Q: What does ML-DFT (r2SCAN) give for La₂ScIn₂ intermetallic (space group C2/m, No. 12)?
A: The K0 is 48 GPa.